Machine-learning estimates, not calculations

{"compound": "Cu6Sn5(001) [C2/c] on an Y2C(10-14) [R-3m] substrate", "method": "ML-predicted r2SCAN+rVV10", "interface separation energy [J m⁻²]": 2.29}